compound, space group, functional, hole density of states mass [m_e]
monoclinic CH6BeCl3Ta, Pc, ML-r2SCAN+rVV10, 8.7
orthorhombic H7S4N2O3, Pmm2, ML-r2SCAN+rVV10, 5.3
Rb3TlBe2F8, P-3m1, ML-r2SCAN meta-GGA, 11.2
KSm2SnIO10, P1, ML-r2SCAN meta-GGA, 9.2